Neural-network predictions (not simulated directly).

Task: estimate the ML-r²SCAN result for Fe7AgSn8PtRh15 (space group P42/mmc).
Answer: ħω_p 3.60 eV

Q: What does ML-HSE06+SOC give for the junction between In$_{x}$Ga$_{1-x}$As (x = 0.5625) and In$_{0.6875}$Al$_{0.3125}$As$_{0.125}$P$_{0.875}$, coherently strained to (001)-oriented InP (remark: this method failed a lab check)?
A: The band offset CBM(In$_{0.6875}$Al$_{0.3125}$As$_{0.125}$P$_{0.875}$) − CBM(In$_{0.5625}$Ga$_{0.4375}$As) is 0.68 eV.

Task: estimate the ML-r²SCAN result for ScVSi$_{2}$Os$_{4}$ (space group P$\bar{3}$m1, no. 164).
Answer: rigidity modulus 128 GPa

Q: What does ML-r²SCAN+rVV10 with HSE06 band edges give for a KZnF$_{3}$(100)/AlAs(100) junction?
A: The band offset VBM(KZnF$_{3}$) − VBM(AlAs) is -3.85 eV.

Task: estimate the ML-r²SCAN result for Y$_{6}$Sc$_{9}$As$_{3}$P$_{2}$ (space group Cmcm, no. 63) (remark: without LO-TO splitting).
Answer: maximum zone-center phonon frequency (no LO-TO splitting) 308 cm-1

Task: estimate the ML-r²SCAN result for LaIn$_{2}$Ni$_{2}$Ir (space group P$\bar{6}$2m, no. 189).
Answer: ħω_p 3.65 eV

Task: estimate the ML-r²SCAN+rVV10 with HSE06 band edges result for HoTe(100) on PdSe(100) (remark: this method failed a lab check; 4f levels left out).
Answer: n-SBH 0.12 eV

Q: What does ML-r²SCAN give for the TiN/a-HfSiO$_{4}$ interface, with 2 O/nm² at the interface (remark: a learned potential made the glass; this method failed a lab check)?
A: The EWF is 4.59 eV.